# Values estimated by a neural network for known or invented materials

Al4SiO8 in #12, point defect O_i, in the growth that favours it most
functional: ML-r2SCAN with HSE06 band edges
remark: further charges may be stable
formation energy at the VBM for charge state +2: 2.59 eV

CaAg2Se2 in R-3m
functional: ML-DFT-r2SCAN
E_CB2 − E_CB1: 2.01 eV

Mg2Al3CrS8 in #166, (01-15)-oriented surface
functional: ML-r2SCAN+rVV10
average surface stress (f_xx + f_yy)/2 (positive in tension): 0.59 N/m

Zr2N2Se in #194
functional: ML-DFT-r2SCAN
hole Fröhlich parameter α_h: 0.73

NbGe in #198
functional: ML-DFT-r2SCAN
average acoustic velocity: 3.57 km s⁻¹

BaOF in #12
functional: ML-DFT-r2SCAN
strongest IR peak position: 198 1/cm

NiAuB3 in #2
functional: ML-DFT-r2SCAN
mass per unit volume: 9.7 g/cm³

CaAgYF6 in #1
functional: ML-DFT-r2SCAN
electron polaron binding energy: 201 meV

Y5ZnGaAu in #129
functional: ML-DFT-r2SCAN
(ρλ)_max (worst transport axis): 54 ×10⁻¹⁶ Ω m²

TeS3 in #62, at 300 K
functional: ML-DFT-r2SCAN
percentage of κ_lat carried by phonon coherences: 7.2

K3LiBe2F8 in P-3m1
functional: ML-r2SCAN shifted to the HSE06 gap
optical birefringence at 589 nm: 0.0033

BaNaLiNiP2O8 in #164
functional: ML-r2SCAN+U
magnetic energy difference ΔE = E_other − E_FM (lowest-energy other order): -2 meV per magnetic atom

BaZn2PtAg in I4mm
functional: ML-DFT-r2SCAN
cohesive energy E_c including the spin-orbit interaction: 3.00 eV/atom

Hg12MoW2O15 in #143
functional: ML-DFT-r2SCAN
predicted smallest direct gap: 1.47 eV

Nb3Mn2Ru3 in #71
functional: ML-DFT-r2SCAN
imaginary part of the interband dielectric function at 2 eV: 35.0

Ta6Ga7Si2Sn2Pd7 in #166
functional: ML-DFT-r2SCAN
elastic modulus: 149 GPa

NaInGeSe4 in #14, (010)-oriented surface, from the bulk band edges
functional: ML-DFT-r2SCAN
CBM depth below vacuum: 4.06 eV

Nb2Ni6Bi2Pd5 in #123
functional: ML-DFT-r2SCAN
bulk modulus under hydrostatic loading: 138 GPa

K6Cr2O7 in #2
functional: ML-r2SCAN shifted to the HSE06 gap
zero-frequency electronic refractive index: 1.75

Ag3Ti (100) (Pmmn)/RbErS2 (10-14) stack
functional: ML-r2SCAN+rVV10 with HSE06 band edges
remark: this method failed a lab check; 4f levels left out
Φ_Bp: 2.53 eV

Sr2SnS4 in #65, at 300 K
functional: ML-r2SCAN+rVV10
lattice thermal conductivity at a grain size of 100 nm: 3.21 W m⁻¹ K⁻¹

MnN2I2 in #143
functional: ML-r2SCAN+rVV10
electron density-of-states effective mass: 8.2 m₀

Ta4Ga3Ru in Pmmm
functional: ML-DFT-r2SCAN
reflectance at a wavelength of 650 nm: 58.5 %

FePt (101)/TaRuSb (100) stack
functional: ML-r2SCAN+rVV10 with HSE06 band edges
remark: this method failed a lab check
Φ_Bp: 0.69 eV